Surrogate-model predictions

Formula	Method	Remark	Work of separation [J m⁻²]
BiSe₂(10-1) on top of LaAsTe(101)	ML-r2SCAN+rVV10	-	1.34
β-Co(111) on top of LiGa(110)	ML-r2SCAN+rVV10	-	2.91
Pm-3n V3Si(100) on I4/mcm Hf2Si(001)	ML-r2SCAN+rVV10	-	4.41
RuO₂(110) on top of CaCN₂(01-12)	ML-r2SCAN+rVV10	this method failed a lab check: work of separation	0.99
WSi₂(110) on top of Nb₂B₃(111)	ML-r2SCAN+rVV10	-	3.67
RbTmS₂(10-14) on top of Ca₂AsI(0001)	ML-r2SCAN+rVV10	-	0.26
Tl(0001) on Ta-ended TaN(0001) (ε-TaN structure)	ML-r2SCAN+rVV10	this method has passed no lab check, and failed one on pairs that react	2.8
MgO(100) on top of CdSiAs₂(110)	ML-r2SCAN+rVV10	-	0.29